Estimated by a model fitted to DFT

formula & symmetry & system & theory & remark & result \\
\hline
Hf0.5Zr0.5O2 in hafnia's polar orthorhombic form, with Hf and Zr in alternate (001) planes & - & C occupying one Hf site and S on the O sublattice on neighbouring sites & surrogate HSE06 & shallow levels aren't counted & position of the +6/+4 level above the VBM 1.14 eV \\
4H-SiC & - & Au at a Si site next to a B_Si substitution & ML-HSE06 & shallow levels aren't counted & ε(-1/-2) referenced to the valence band edge 1.34 eV \\
cubic GaAs & - & complex of Ga occupying one As site and Li occupying one Ga site at nearest-neighbour separation & ML-HSE06 & shallow levels aren't counted & position of the 0/-1 level above the VBM 0.54 eV \\
α-Al2O3 & - & Li at a site normally held by Al with one Sr atom in place of a host Al atom as its nearest neighbour & estimated HSE06 & shallow levels aren't counted & ε(+1/0) referenced to the valence band edge 0.68 eV \\
β-Si3N4 & P63/m & Cd on Si's site next to a vacancy of N & ML-HSE06 & shallow levels aren't counted & +1/-1 thermodynamic level (from VBM) 1.27 eV \\
crystalline InGaZnO4, with Ga and Zn ordered in rows & - & Fe_i interstitial beside W replacing an In atom & ML-HSE06 & shallow levels aren't counted & ε(+2/+1) above the valence band maximum 2.65 eV \\
wurtzite AlN & - & Mn_Al-Sn_Al complex & ML-HSE06 & shallow levels aren't counted & transition level above valence band (0/-2) 4.93 eV \\
silicon & - & Au_Si-K_i complex & ML-HSE06 & shallow levels aren't counted & ε(+1/0) above the valence band maximum 0.27 eV \\
o-HfO2 & Pca21 & Al on Hf's site next to interstitial F & estimated HSE06 & shallow levels aren't counted & E(0/-2) − E_VBM 1.79 eV \\
low quartz (SiO2) & - & F_O substitutional defect with I occupying one O site as its nearest neighbour & ML-estimated HSE06 & shallow levels aren't counted & ε(0/-1) − E_V 7.17 eV \\
rhombohedral LaAlO3 & - & scandium substituting for aluminum next to an extra, interstitial copper atom & ML-HSE06 & shallow levels aren't counted & +3/+2 level, VBM-referenced 0.56 eV \\
rutile GeO2 & - & nearest-neighbor pair of a Cu_Ge substitution and a Ca atom occupying a Ge site & ML-HSE06 & shallow levels aren't counted & location of ε(0/-1) above the valence band edge 0.9 eV \\
zinc-blende InP & F-43m & nearest-neighbor pair of an extra, interstitial N atom and a Li_i interstitial & estimated HSE06 & shallow levels aren't counted & +1/0 level, VBM-referenced 0.4 eV \\
wurtzite ZnO & P63mc & Fe_Zn-Cr_i pair & ML-estimated HSE06 & shallow levels aren't counted & +3/+2 level relative to the VBM 0.52 eV \\
C & Fd-3m & complex of substitutional B on the C sublattice and a V_C vacancy & surrogate HSE06 & shallow levels aren't counted & ε(0/-1) − E_V 1.56 eV \\
zinc-blende ZnS & - & Sn_Zn-Be_i complex & ML-HSE06 & shallow levels aren't counted & transition level above valence band (+2/0) 2.24 eV \\
germanium & - & Pt on Ge's site next to interstitial F & ML-estimated HSE06 & shallow levels aren't counted & transition level above valence band (-1/-2) 0.73 eV \\
2H-MoS2 & P63/mmc & nearest-neighbor pair of a Co interstitial and substitutional Ca on the Mo sublattice & ML-predicted HSE06 & shallow levels aren't counted & transition level above valence band (0/-1) 0.24 eV \\
bixbyite In2O3 & Ia-3 & Mg substituting for In adjacent to the Ni_In substitutional defect & ML-predicted HSE06 & shallow levels aren't counted & position of the 0/-1 level above the VBM 1.33 eV \\
h-BN & - & S on N's site next to Ti on B's site & ML-predicted HSE06 & shallow levels aren't counted & ε(+1/0) referenced to the valence band edge 3.04 eV \\
hafnon, HfSiO4 & - & C on Hf's site next to Na on Hf's site & surrogate HSE06 & shallow levels aren't counted & ε(-3/-5) above the valence band maximum 5.78 eV \\
β-Ga2O3 & - & S at a site normally held by O and the F interstitial on neighbouring sites & surrogate HSE06 & shallow levels aren't counted & +3/+1 level relative to the VBM 1.39 eV \\
zircon, ZrSiO4 & - & substitutional F on the O site directly beside Hf substituting for Zr & ML-predicted HSE06 & shallow levels aren't counted & +1/-1 ionization level above the VBM 5.34 eV \\
Si2N2O & Cmc21 & Ga on O's site next to interstitial Li & ML-predicted HSE06 & shallow levels aren't counted & transition level for -1/-2 relative to the VBM 5.44 eV \\